Surrogate-model predictions

1. monoclinic HfO2 (P21/c), nearest-neighbor pair of a Sc atom occupying a Hf site and a Li_Hf substitution: surrogate HSE06 binding energy of the pair in charge state -4 -0.53 eV
2. 3C-SiC, mobile interstitial Sn carrying total charge +1: ML-predicted r2SCAN hopping barrier for long-range diffusion 2.03 eV